Crystal & Symmetry & Theory & Remark & Estimated dE_g^dir/d ln V [eV] \\
\hline
monoclinic CuCrTiO$_{4}$ & C2, No. 5 & ML-r2SCAN+U & - & -0.11 \\
triclinic C$_{7}$H$_{14}$F$_{3}$O$_{3}$STe$_{2}$ & P$\bar{1}$, No. 2 & ML-r2SCAN+rVV10 & - & 0.57 \\
MgPdF6 & P-31c & ML-r2SCAN meta-GGA & - & -1.16 \\
triclinic C$_{12}$H$_{12}$Cl$_{3}$N$_{2}$Sb & P$\bar{1}$, No. 2 & ML-r2SCAN+rVV10 & - & 1.40 \\
trigonal WO$_{3}$Ir$_{2}$H$_{4}$ & P3$_{2}$21, No. 154 & ML-r2SCAN+U+rVV10 & - & -0.10 \\
CrMgGeO6 & P42nm & ML-r2SCAN+U & - & -1.89 \\
cubic LaGaF$_{6}$ & Fm$\bar{3}$m, No. 225 & ML-r2SCAN+U & - & -7.82 \\
monoclinic ZnCo$_{2}$Si$_{3}$Mo$_{3}$O$_{15}$ & C2/c, No. 15 & ML-r2SCAN+U & - & 0.90 \\
triclinic CaCo(SO$_{4}$)$_{2}$ & P$\bar{1}$, No. 2 & ML-r2SCAN+U & - & 0.28 \\
tetragonal Rb$_{2}$SnF$_{5}$ & P4/mmm, No. 123 & ML-r2SCAN+U & - & 0.74 \\
YBiCo2Se5 & Cm & ML-r2SCAN+rVV10 & - & 2.04 \\
monoclinic C$_{18}$H$_{30}$O$_{24}$Zn$_{3}$ & C2, No. 5 & ML-r2SCAN+rVV10 & - & 2.10 \\
orthorhombic LiMgIrH$_{6}$ & Pmn2$_{1}$, No. 31 & ML-r2SCAN meta-GGA & - & 0.15 \\
orthorhombic IrSn$_{2}$TaO$_{8}$ & Cmmm, No. 65 & ML-r2SCAN+U & - & -4.14 \\
orthorhombic ErScS$_{3}$ & Pnma, No. 62 & ML-r2SCAN meta-GGA & 4f levels left out & 1.17 \\
tetragonal LaAgOSe & P4/nmm, No. 129 & ML-r2SCAN meta-GGA & - & -2.24 \\
Li2Tm2ZnS5 & Aem2 & ML-r2SCAN+rVV10 & 4f levels left out & 2.55 \\
orthorhombic BaK$_{2}$GeSe$_{4}$ & I222, No. 23 & ML-r2SCAN+rVV10 & - & 1.12 \\
LaGa3(BO3)4 & R32 & ML-r2SCAN meta-GGA & - & -7.20 \\
tetragonal KSrBiWO$_{6}$ & P4$_{2}$/nnm, No. 134 & ML-r2SCAN meta-GGA & - & 4.91 \\
monoclinic Sr$_{3}$Ca$_{2}$Ge$_{2}$N$_{6}$ & C2/c, No. 15 & ML-r2SCAN meta-GGA & - & -4.35 \\
triclinic K$_{2}$ZnGeH(SH)S$_{3}$ & P$\bar{1}$, No. 2 & ML-r2SCAN meta-GGA & - & -0.12 \\
orthorhombic SrNiF$_{4}$ & Cmc2$_{1}$, No. 36 & ML-r2SCAN+U & - & 0.45 \\
monoclinic LiIn(IO$_{3}$)$_{4}$ & P2$_{1}$/c, No. 14 & ML-r2SCAN+rVV10 & - & 0.16 \\